{"compound": "amorphous Pb46Al45Cu9 oxynitride with 13% N", "method": "ML-r2SCAN with HSE06's shift", "remark": "a learned potential made the glass; this method failed a lab check", "refractive index at 633 nm": 2.110}
{"compound": "cadmium gallium selenide", "space_group": "Cmm2", "method": "ML-r2SCAN+rVV10 shifted to the HSE06 gap", "long-wavelength refractive index": 2.55}
{"compound": "KBS3O11", "space_group": "P21/c", "method": "ML-r2SCAN + SOC", "valence-band spin-splitting coefficient α [eV Å]": 0.0000}
{"compound": "HfBr4", "space_group": "P-4", "method": "ML-r2SCAN", "vibrational Helmholtz energy A_vib at 298 K [meV per atom]": -64}